Estimated by a model fitted to DFT

ML-HSE06 run on 3C-SiC (F-43m), Cl on C's site next to S on Si's site finished: binding energy Eb for (Cl_C–S_Si)^{×} from Cl_C^{•} + S_Si^{×} + e⁻ (positive if bound) = 2.05 eV
estimated HSE06 run on tungstenite (WS2) (P63/mmc), Ge_W–C_i finished: binding energy Eb for (Ge_W–C_i)′ from Ge_W′′ + C_i^{•} (positive if bound) = 1.85 eV